These calculated values have been blurred a little, so none is exact

crystal	symmetry	case	theory	remark	result
beta-Ga₂O₃	-	C–Be complex (C_O–Be_Ga)	approximate HSE06 hybrid DFT	-	(-1/-2) CTL above the VBM 4.46 eV
alpha-quartz SiO2	P3221	Mg on Si's site next to interstitial Li	approximate HSE06 hybrid DFT	the host may rearrange around Mg_Si(0)	association energy for neutral pair from neutral constituents (energy released on pairing) 6.97 eV
monoclinic ordered Hf₀.₅Zr₀.₅O₂	Pc, No. 7	vacancy–W complex (V_O–W_Hf), ordered mixed crystal	approximate HSE06 hybrid DFT	-	association energy for neutral pair from neutral constituents (energy released on pairing) 1.06 eV
alpha-Al₂O₃	R3̄c, No. 167	Zr–Cl complex (Zr_Al–Cl_O)	approximate HSE06 hybrid DFT	-	(+1/0) CTL above the VBM 6.8 eV
monoclinic ZrO₂	-	Ta–N complex (Ta_Zr–N_O)	approximate HSE06 hybrid DFT	-	(0/-1) CTL above the VBM 5.72 eV
CdTe	-	Ag replacing Cd (Ag_Cd)	approximate HSE06 hybrid DFT	-	(0/-1) CTL above the VBM 0.06 eV
hexagonal La₂O₃	-	vacancy–Sr complex (V_La–Sr_La)	approximate HSE06 hybrid DFT	Sr_La–v_La(+1) can rearrange into a lower defect; the host may rearrange around Sr_La–v_La(+1); a lower state of Sr_La–v_La(+1) may be missing; the host may rearrange around Sr_La(+1); the host may rearrange around v_La(0)	association energy for Sr_La⁺¹ + V_La⁰ ⇌ (Sr_La-V_La)⁺¹ (energy released on pairing) 1.61 eV
3C-SiC	-	vacancy-mediated Se diffusion on the Si sublattice, q=0, unpaired electrons: 2	approximate r2SCAN meta-GGA	In r2SCAN the search met a form with two or more host atoms on other elements' sites, 1.6 eV under the path's top	migration barrier for 3D percolation 5.33 eV
ferroelectric orthorhombic HfO₂	-	La–C complex (La_Hf–C_O)	approximate HSE06 hybrid DFT	-	(0/-1) CTL below the CBM 2.48 eV
ZnO	-	vacancy–Na complex (V_Zn–Na_Zn)	approximate HSE06 hybrid DFT	a level of Na_Zn may be missing	association energy for E_F at midgap (energy released on pairing) -0.42 eV
AlN	-	Hfᵢ diffusion, q=+4	approximate HSE06 hybrid DFT	In r2SCAN a form with the displaced host atom further from the guest, or the host further rearranged, lies up to 0.6 eV below the lowest compact form	migration barrier in the (0 0 1) plane 1.63 eV
α-quartz GeO₂	P3₁21, No. 152	vacancy–P complex (V_Ge–P_Ge)	approximate HSE06 hybrid DFT	the host may rearrange around P_Ge–v_Ge(0); P_Ge–v_Ge can rearrange into a lower defect; v_Ge can rearrange into a lower defect	association energy for neutral pair from neutral constituents (energy released on pairing) 3.98 eV
MgO	-	F–F complex (F_O–F_O)	approximate HSE06 hybrid DFT	-	association energy for F_O⁺¹ + F_O⁺¹ + 2 e⁻ ⇌ (F_O-F_O)⁰ (energy released on pairing) 1.08 eV
GaAs	-	Si–S complex (Si_As–S_As)	approximate HSE06 hybrid DFT	-	association energy for E_F at the CBM (energy released on pairing) 0.23 eV
GaN	-	Zn–Si complex (Zn_Ga–Si_Ga)	approximate HSE06 hybrid DFT	-	association energy for E_F at the CBM (energy released on pairing) 0.41 eV
Ge	-	H–N complex (Hᵢ–N_Ge)	approximate HSE06 hybrid DFT	N_Ge–H_i(-1) may not be converged	association energy for N_Ge⁰ + Hᵢ⁻¹ ⇌ (N_Ge-Hᵢ)⁻¹ (energy released on pairing) 1.81 eV
cubic Sc2O3	Ia-3	Al on Sc's site next to a vacancy of Sc	approximate HSE06 hybrid DFT	the host may rearrange around Al_Sc–v_Sc(+1); the host may rearrange around v_Sc(+1)	association energy for Al_Sc⁰ + V_Sc⁺¹ ⇌ (Al_Sc-V_Sc)⁺¹ (energy released on pairing) 0.41 eV
Cu2O	Pn-3m	Cl on O's site next to interstitial H	approximate HSE06 hybrid DFT	-	association energy for neutral pair from neutral constituents (energy released on pairing) 1.71 eV
ZnTe	-	Clᵢ diffusion, q=-1	approximate r2SCAN meta-GGA	-	migration barrier for 3D percolation 1.26 eV
SnO	P4/nmm	Sb migration by the interstitial mechanism, tetragonal, charge +1	approximate HSE06 hybrid DFT	-	migration barrier in the (0 0 1) plane 0.06 eV
AlAs	-	Brᵢ diffusion, q=-1	approximate r2SCAN meta-GGA	-	migration barrier for 3D percolation 0.36 eV
hexagonal BN	-	Si–Be complex (Si_B–Be_B)	approximate HSE06 hybrid DFT	-	(+1/0) CTL above the VBM 0.39 eV
wurtzite BeO	-	H–vacancy complex (Hᵢ–V_Be)	approximate HSE06 hybrid DFT	-	association energy for V_Be⁻¹ + Hᵢ⁺¹ ⇌ (V_Be-Hᵢ)⁰ (energy released on pairing) 3.09 eV
orthorhombic YF₃	-	Hᵢ diffusion, q=-1	approximate HSE06 hybrid DFT	-	migration barrier for 3D percolation 0.09 eV